These calculated values have been blurred a little, so none is exact.

According to approximate DFT (r2SCAN), the E(Ga site, 5th atomic layer of GaN) − E(main interface site) for interfacial Be occupying Ga or In lattice sites in the In0.25Ga0.75N/GaN(0001) heterostructure (2.85×10¹⁴ per cm²) equals about 0.2 eV.
The predicted energy for Al-site substitution in the Al0.25Ga0.75As interior with respect to the main interfacial site for interfacial Zn occupying Al or Ga lattice sites in the Al0.25Ga0.75As/GaAs(001) heterostructure (1.56×10¹⁴ per cm²), using approximate DFT (r2SCAN), is about 0.01 eV.
For substitutional Al on Ge or Si sites at the Ge/Si0.25Ge0.75(001) interface (1.59×10¹⁴ per cm²) (remark: the alloy is an ordered stand-in), the approximate DFT (r2SCAN) E_rel (Ge site, Si0.25Ge0.75 atomic layer 2, main interface site = 0) is 0.1 eV.
Method: approximate hybrid DFT (HSE06); property: E_rel (replacing Ge, Si0.25Ge0.75 atomic layer 3, ref. main interface site); structure: substitutional Bi on Ge or Si sites at the Ge/Si0.25Ge0.75(001) interface (1.59×10¹⁴ per cm²) (remark: the alloy is an ordered stand-in); value: about 0.0 eV.
We report the approximate hybrid DFT (HSE06) relative energy E_rel on a lattice site in the 1st atomic plane of Ge (main interface site taken as zero) for the GaAs/Ge(110) heterojunction with P replacing an interfacial Ge atom (1.46×10¹⁴ per cm²) as 0.01 eV.
System: interfacial Ga occupying Al or In lattice sites in the In0.5Al0.5As/InP(001) heterostructure (1.43×10¹⁴ per cm²); functional: approximate hybrid DFT (HSE06); energy for In-site substitution in the InP interior with respect to the main interfacial site: 0.01 eV.
The approximate DFT (r2SCAN) functional places the energy for As-site substitution in the seventh In0.5Ga0.5As atomic plane with respect to the main interfacial site for Te replacing As at the interface between In0.5Al0.5As and the In0.5Ga0.5As(001) substrate (1.44×10¹⁴ per cm²) at -0.03 eV.
For Cu_i at the In0.25Ga0.75As/GaAs(001) heterointerface (1.56×10¹⁴ per cm²), we find the approximate DFT (r2SCAN) interstitial site energy at the interface, referenced to the main interface site to be 0.03 eV.
System: substitutional Se on Ge or Si sites at the Si0.75Ge0.25/Si(001) interface (1.69×10¹⁴ per cm²) (remark: the alloy is an ordered stand-in); functional: approximate DFT (r2SCAN); energy for Ge-site substitution in the Si0.75Ge0.25 interior with respect to the main interfacial site: 0.02 eV.
The approximate DFT (r2SCAN) result for the relative energy (Ge site in the 7th atomic layer of Ge vs. main interface site) of the GaAs/Ge(001) heterojunction with Si replacing an interfacial Ge atom (1.55×10¹⁴ per cm²) is 0.1 eV.
